trigonal intermetallic Au3Ga2Sn (space group No. 164) was studied in ML-r2SCAN, where its daylight through a 10 nm film equals 16 %.